Calculated results with some random noise added

compound	space group	system	theory	result
monoclinic HfO2	-	nearest-neighbor pair of a vacant oxygen site and a W_Hf substitution	approximate HSE06	association energy for W_Hf(0) + v_O(+1) → W_Hf–v_O(+1) 0.63 eV
HfZrO4	Pc	yttrium atom occupying a zirconium site beside nitrogen replacing an oxygen atom, an ordered alloy	approximate HSE06	defect-pair binding energy for N_O(+2) + Y_Zr(-1) → N_O–Y_Zr(+1) 0.27 eV
monoclinic ZrO2	P21/c	Cl on O's site next to Nb on Zr's site	approximate HSE06	binding energy of the -2 complex 0.79 eV